Estimates for ideal, clean interfaces

LaRh2(111) [Fd-3m]/CrB4(001) [Pnnm] interface by estimated r2SCAN+rVV10 => work of separation W_sep 3.2 J/m2
Pm-3m MgAg(111) on Fm-3m NaBr(110) by estimated r2SCAN+rVV10 (remark: this method failed a lab check: work of separation) => work of separation W_sep 0.45 J/m2
interface between CuPd(110) and SrMoO4(001) by estimated r2SCAN+rVV10 (remark: this method failed a lab check: a work of adhesion's change between two substrates) => work of separation W_sep 0.76 J/m2
interface between Ir(111) and W5Si3(101) by estimated r2SCAN+rVV10 (remark: this method has passed no lab check, and failed one on pairs that react) => work of separation W_sep 5.19 J/m2
Ba2NF(0001) [R-3m]/YPO4(100) [I4_1/amd] interface by estimated r2SCAN+rVV10 => work of separation W_sep 0.96 J/m2
Mo2N(001) [I4_1/amd]/PdCoO2(01-12) [R-3m] interface by estimated r2SCAN+rVV10 => work of separation W_sep 2.63 J/m2
Ta4AlC3(0001) [P6_3/mmc]/CaSnO3(100) [Pnma] interface by estimated r2SCAN+rVV10 (remark: this method failed a lab check: work of separation) => work of separation W_sep 3.45 J/m2
Pmmn Cu3Ge(001) on Cmcm ZrGe2(010) by estimated r2SCAN+rVV10 => work of separation W_sep 2.62 J/m2
Pa-3 CuS2(110) on Fddd Ag2SO4(011) by estimated r2SCAN+rVV10 (remark: this method failed a lab check: work of separation) => work of separation W_sep 0.93 J/m2
NdGa2(0001) [P6/mmm]/YSi(010) [Cmcm] interface by estimated r2SCAN+rVV10 => work of separation W_sep 2.02 J/m2
Pnnm RuP2(101) on P-3m1 TiS2(0001) by estimated r2SCAN+rVV10 => work of separation W_sep 0.97 J/m2
ScSb(100) [Fm-3m]/Nb2Se9(001) [P-1] interface by estimated r2SCAN+rVV10 (remark: this method failed a lab check: work of separation) => work of separation W_sep 0.59 J/m2
ScAlO3(001) [Pnma]/FeSi(100) [P2_13] interface by estimated r2SCAN+rVV10 => work of separation W_sep 1.74 J/m2
Fdd2 Sr3As4(110) on C2/m GaTe(20-1) by estimated r2SCAN+rVV10 => work of separation W_sep 0.35 J/m2
TmAu(100) [Pm-3m]/CsS(101) [Immm] interface by estimated r2SCAN+rVV10 (remark: this method failed a lab check: work of separation) => work of separation W_sep 0.99 J/m2
V2MoO8(010) [Cmm2]/CdS(10-10) [P6_3mc] interface by estimated r2SCAN+rVV10 => work of separation W_sep 0.76 J/m2